ML estimates for possibly hypothetical materials (not first-principles results):

formula & space group & functional & constant-volume specific heat (Cv, 298 K) [J/(g K)] \\
\hline
Ba$_3$SrAlO$_6$ & #167 & ML-r2SCAN meta-GGA & 0.381 \\
Cd3Cu2Zn2As4 & P-3m1 & ML-r2SCAN meta-GGA & 0.297 \\
La$_2$W$_2$C$_3$ & #14 & ML-r2SCAN meta-GGA & 0.205 \\
RbAlSe$_2$ & #166 & ML-r²SCAN+rVV10 & 0.344 \\
K$_3$NdSb$_2$O$_6$ & #147 & ML-r2SCAN meta-GGA & 0.426 \\
Co$_2$(PO$_4$)F & #15 & ML-r²SCAN+U & 0.620 \\
Ba$_4$As$_2$Se & #9 & ML-r2SCAN meta-GGA & 0.221 \\
Ba$_2$Mg$_3$Cd$_3$S$_8$ & #123 & ML-r²SCAN+rVV10 & 0.393 \\
KBa2IO6 & Fm-3m & ML-r2SCAN meta-GGA & 0.370 \\
CsSrF3 & Pm-3m & ML-r2SCAN meta-GGA & 0.420 \\
KRbLiAlS$_3$ & #9 & ML-r2SCAN meta-GGA & 0.616 \\
Sr$_6$CdNiO$_8$ & #123 & ML-r2SCAN meta-GGA & 0.428 \\